## non-crystalline AlSiHfON (17.4 at.% Al, 14.9 at.% Si, 9.1 at.% Hf, 27.5 at.% O and 31.1 at.% N)
ML-r2SCAN+rVV10 results
remark: a learned potential made the glass
formation energy per atom (E_form): -2.17 eV atom⁻¹